Machine-learning estimates, not calculations

We ran surrogate r²SCAN+rVV10 on tetragonal TiH$_{2}$(112) deposited on cubic ErSb(100) and found that its work of interfacial separation is 1.48 J m-2.